{"formula": "Ti₃CrC", "sg": "P4/nmm", "case": "(001) facet", "xc": "ML-GGA-PBEsol", "WF [eV]": 3.80}